Q: What does ML-r²SCAN with HSE06 band edges give for hydrogen in an interstitial position in BaIn2O4 (P2_1/c, #14) (optimal growth conditions for forming the defect) (remark: further charges may be stable)?
A: The formation energy with Fermi level in mid gap is -0.3 eV.

Q: What does ML-r2SCAN give for the CoNi6Ga (001) surface (P4/mmm, #123)?
A: The work function is 4.5 eV.

Task: estimate the ML-r2SCAN result for Cu2HgSiTe2S2 (C2).
Answer: electron effective mass 0.14 electron masses

Task: estimate the ML-r2SCAN result for the (112) surface of AgZn2 (I4/mcm).
Answer: work function 4.3 eV

Task: estimate the ML-r2SCAN result for Ca8Hf3Ge6Te3O35 (P1) (remark: without LO-TO splitting).
Answer: highest zone-center phonon 848 cm⁻¹

Q: What does ML-r2SCAN give for BaSr2CaTi (P4/mmm, #123)?
A: The plasma frequency is 1.7 eV.

Q: What does ML-r2SCAN give for V3Cr2Ni9Ag6 (R3, #146)?
A: The plasma frequency is 2.2 eV.

Task: estimate the ML-r2SCAN result for Zr3Co2Si7 (P2/m, #10).
Answer: plasma frequency 2.8 eV

Q: What does ML-r²SCAN with HSE06 band edges give for RhSn2 deposited on Ge(111) (remark: this method failed a lab check)?
A: The electron barrier is 0.7 eV.

Task: estimate the ML-HSE06 with spin–orbit coupling result for Si0.25Ge0.75/In0.25Ga0.75As0.0625P0.9375 on Ge(001) (remark: this method failed a lab check).
Answer: hole barrier from the first layer into the second 0.7 eV

Q: What does ML-r2SCAN give for Ca3YGeRhO8 (R-3c, #167)?
A: The hole mass is 3.1 m_e.

Q: What does ML-r²SCAN+rVV10 give for Ge(111)/PbS(110) (remark: this method failed a lab check)?
A: The work of separation is 1.1 J/m².

Task: estimate the ML-r2SCAN result for Y2AsS (R-3m, #166).
Answer: estimated band gap 0.0 eV

Q: What does ML-r²SCAN+rVV10 give for the Mn4Te3Se (001) surface (P2/c, #13) (from the bulk band edges)?
A: The ionization energy is 4.9 eV.

Q: What does ML-r2SCAN give for the BaPt2Zn9 (100) surface (I4_1/amd, #141)?
A: The surface energy is 1.0 J/m².

Task: estimate the ML-r²SCAN+rVV10 result for amorphous Ga20Sb29Se51 (remark: a learned potential made the glass).
Answer: formation energy -0.3 eV/atom